Compound  Symmetry  Case  Theory  Result
BiMg2O2(SbO4)  Cmcm  (130) surface  an ML model of the study of adsorption in HSE06+D4 (starting from r²SCAN's structures)  ΔE_ads of S (HSE06-D4) 0.47 eV
NiTi3Sc2Hf3B18  P-6m2  (0001)-oriented surface  ML-RPBE  ΔE_ads(OH) at the RPBE level -0.77 eV
WTi5Sb2  I4/mcm  (100)-oriented surface  ML-RPBE  DFT (RPBE) adsorption energy for H* -0.99 eV
Ti8OGa7  Fm-3m  (100)-oriented surface  an ML model of the study of adsorption in HSE06+D4 (starting from r²SCAN+rVV10's structures)  CO adsorption energy (HSE06+D4) -3.02 eV
GaCo2Ir2  R-3m  (10-11)-oriented surface  ML-RPBE  DFT (RPBE) adsorption energy for H* -0.43 eV
Zr4C3  C2/m  (100)-oriented surface  an ML model of the study of adsorption in HSE06 (starting from r²SCAN's structures)  hydrogen adsorption energy calculated with the HSE06 hybrid functional -1.53 eV
RhBaGe2  Cmcm  (131)-oriented surface  ML-RPBE  DFT (RPBE) adsorption energy for N* 0.28 eV
Hf4La3N8  R-3m  (10-14)-oriented surface  ML-r2SCAN  DFT-r2SCAN adsorption energy of atomic hydrogen -0.66 eV